At the ML-HSE06 level, AlGa3Sb2As2 [C2] shows an estimated bandgap energy of 1.19 eV.

According to ML-HSE06, Sc6SbTe2 [Pnma] has an estimated bandgap energy of 0.00 eV.

According to ML-HSE06, Rb2(NH3)2C2 [C2/m] has an estimated bandgap energy of 5.07 eV.

At the ML-HSE06 level, Ti13H12O6 [P1] shows an estimated bandgap energy of 0.00 eV.

According to ML-HSE06, Mg3Si2B14 [Pm] has an estimated bandgap energy of 0.87 eV.

At the ML-HSE06 with spin-orbit coupling level, Be15ZnSi16As32 [I-4] shows an estimated bandgap energy of 1.53 eV.

According to ML-HSE06, K6TeO6 [R-3] has an estimated bandgap energy of 3.37 eV.

At the ML-HSE06 level, Rb4Y3GaO8 [P63/mmc] shows an estimated bandgap energy of 4.27 eV.